Machine-learning estimates, not calculations

ZrHfO4 (space group Pc, No. 7), W_Hf–Ca_Hf center, ordered alloy; ML-HSE06 (remark: shallow levels aren't counted); E(−/2−) - E_VBM 3.85 eV
monoclinic HfO2, Cr_i–Cu_Hf center; surrogate HSE06 (remark: shallow levels aren't counted); E(0/−) - E_VBM 3.15 eV
monoclinic ZrO2 (space group P21/c), Mg on Zr's site next to Na on Zr's site; surrogate HSE06 (remark: shallow levels aren't counted); E(0/−) - E_VBM 0.82 eV
ZrSiO4 (space group I41/amd), Ge on Zr's site next to interstitial Mn; ML-predicted HSE06 (remark: shallow levels aren't counted); E(0/−) - E_VBM 4.48 eV
Si, Fe_i–Zn_Si center; ML-predicted HSE06 (remark: shallow levels aren't counted); E(0/−) - E_VBM 0.63 eV
4H-SiC, H_i–Ti_C center; surrogate HSE06 (remark: shallow levels aren't counted); E(2+/+) - E_VBM 0.24 eV
α-Al2O3, Na_i–Co_i center; ML-predicted HSE06 (remark: shallow levels aren't counted); E(4+/3+) - E_VBM 0.64 eV
GaN, F_i–Y_Ga center; ML-estimated HSE06 (remark: shallow levels aren't counted); E(0/−) - E_VBM 0.63 eV
low quartz (SiO2), Fe_i–Sn_Si center; ML-predicted HSE06 (remark: shallow levels aren't counted); E(0/−) - E_VBM 6.52 eV
α-CaF2, Na_i–Cd_Ca center; ML-predicted HSE06 (remark: shallow levels aren't counted); E(2+/+) - E_VBM 0.76 eV
ZnO, C_Zn–Al_Zn center; ML-HSE06 (remark: shallow levels aren't counted); E(3+/+) - E_VBM 1.82 eV
AlN, C_i–Ag_Al center; estimated HSE06 (remark: shallow levels aren't counted); E(+/0) - E_VBM 1.49 eV
CuAu-type GaInAs2, Nb_In–N_As center, ordered alloy; surrogate HSE06 (remark: shallow levels aren't counted); E(2+/0) - E_VBM 0.09 eV